Values estimated by a neural network (not calculations)

When RhSb on GaN (000-1) is calculated with ML-r2SCAN with HSE06 band edges (remark: this method failed a lab check), the φ_Bn is 1.66 eV. We ran ML-r2SCAN with HSE06 band edges on Zr2Ni on c-BN (110) (remark: this method failed a lab check) and found that its φ_Bn is 3.19 eV. We ran ML-r2SCAN with HSE06 band edges on V3Pd on GaP (110) (remark: this method failed a lab check) and found that its φ_Bn is 1.14 eV. When LaPd5 on In2AsP(001) is calculated with ML-r2SCAN with HSE06 band edges (remark: this method failed a lab check), the φ_Bn is -0.10 eV.